Machine-learned estimates follow: all values approximate what the named method would give, and none is a calculation or measurement. Some random noise has been added.

When CuAu(101) on anti-CdI2-type Ta2C(01-11) with N impurities at 3.8e14 cm⁻² between them (remark: this method has passed no lab check, and failed one on pairs that react) is treated with estimated r2SCAN+rVV10, the relaxed work of separation is 2.01 J/m2.
For a vacant site bordered by three In in substitutional positions in Ge (Fd-3m) with an interstitial S atom attached, the estimated HSE06 interstitial binding energy (relative to the existing neutral cluster and a distant neutral interstitial, positive if bound) is 4.3 eV.
Estimated work of adhesion (energy per area to part the interface into relaxed surfaces, leaving the impurity where the energy is lower) for the Au(001)/Al-ended Nb2AlC(0001) (211 MAX structure) boundary decorated with an amount of F equivalent to 2/3 ML (remark: this method has passed no lab check, and failed one on pairs that react) (estimated r2SCAN+rVV10): 1.4 J/m².
The relaxed film-substrate work of separation obtained with estimated r2SCAN for an interface holding 10.1 F atoms per square nanometre between CuZn(110) and GaN(10-10) (wurtzite structure) (remark: not checked against measurements) is 1.4 J/m2.
We consider zircon-type YVO4(100) covered first with C at 9.0 atoms per nm² and then with Bi(0001) (remark: this method failed a lab check: a work of adhesion's change between two substrates), for which the estimated r2SCAN+rVV10 relaxed work of adhesion is about 0.5 J/m2.
Estimated HSE06 | cuprite Cu2O containing one Cl atom in place of a host O atom and the Ga_Cu substitutional defect as nearest neighbours | defect-pair binding energy (all species neutral, positive for attraction) | about 0.8 eV
